Machine-learning estimates (not calculations)

According to ML-DFT (r2SCAN), orthorhombic magnesium rhodium germanide (Mg2Rh3Ge) [Cmmm] has a plasma frequency of 4.7 eV. At the ML-r2SCAN, from the Fermi surface level, MnFeV6 [P4/mmm] shows a mean plasma frequency of 4.6 eV. At the ML-DFT (r2SCAN) level, Ti6MoNi5 [R3] shows a plasma frequency of 2.2 eV. At the ML-DFT (r2SCAN) level, La2PtAu3Ag4 [Pmm2] shows a plasma frequency of 4.0 eV. At the ML-r2SCAN, from the Fermi surface level, orthorhombic Ho-Pd-Ga compound HoPdGa [Pnma] shows a mean plasma frequency of 4.0 eV. According to ML-DFT (r2SCAN), tetragonal Ag-Ni compound Ag8Ni [I4/mmm] has a plasma frequency of 6.3 eV. According to ML-DFT (r2SCAN), tetragonal Ir-Cu-V compound IrCuV2 [P4/mmm] has a plasma frequency of 4.8 eV. According to ML-DFT (r2SCAN), orthorhombic Zr-Pd-Au compound Zr3Pd3Au [Cmcm] has a plasma frequency of 3.0 eV. According to ML-DFT (r2SCAN), Zn18Sn4PdRh [Imm2] has a plasma frequency of 4.6 eV. At the ML-DFT (r2SCAN) level, orthorhombic calcium silver germanide (Ca3Ag7Ge4) [Imm2] shows a plasma frequency of 3.5 eV. At the ML-DFT (r2SCAN) level, rhombohedral scandium zirconium tantalum carbide (Sc2Zr2Ta7C9) [R-3m] shows a plasma frequency of 3.4 eV. According to ML-DFT (r2SCAN), tetragonal scandium nickel indium silicide (Sc2Ni3InSi4) [P-4m2] has a plasma frequency of 4.2 eV. At the ML-DFT (r2SCAN) level, monoclinic W-Co-Pt compound W2Co3Pt3 [Pm] shows a plasma frequency of 2.4 eV. At the ML-r2SCAN+rVV10 level, monoclinic strontium bismuth phosphide (Sr4Bi5P2) [P2/m] shows a plasma frequency of 4.0 eV. According to ML-DFT (r2SCAN), orthorhombic Sr-Zn-In compound Sr4ZnIn3 [Imm2] has a plasma frequency of 2.8 eV. At the ML-DFT (r2SCAN) level, tetragonal MnTiScHfC4 [I4mm] shows a plasma frequency of 3.4 eV. According to ML-DFT (r2SCAN), Ti9AlZn8Ga3Ag [P41] has a plasma frequency of 2.3 eV. At the ML-DFT (r2SCAN) level, tetragonal SnBe2SbN [P4/mmm] shows a plasma frequency of 5.2 eV. At the ML-DFT (r2SCAN) level, orthorhombic Au-Pd-Zn compound Au5PdZn6 [Cmmm] shows a plasma frequency of 8.4 eV. According to ML-DFT (r2SCAN), monoclinic calcium yttrium tantalum telluride (Ca6YTa3Te15) [P2/m] has a plasma frequency of 1.0 eV. According to ML-DFT (r2SCAN), Y4RhAl3 [Pmm2] has a plasma frequency of 2.9 eV. According to ML-DFT (r2SCAN), NiIr5Ga4 [P4/mmm] has a plasma frequency of 4.2 eV. At the ML-DFT (r2SCAN) level, Ga7Ag5Pt3Au3 [I-42m] shows a plasma frequency of 4.9 eV. According to ML-DFT (r2SCAN), monoclinic nickel chromium antimonide (Ni9Cr2Sb) [Pm] has a plasma frequency of 2.1 eV.